Surrogate-model predictions

sapphire (Al₂O₃), C_Al-Niᵢ pair; ML-HSE06 (remark: shallow levels aren't counted); (0/−) defect level above the top of the valence band 4.8 eV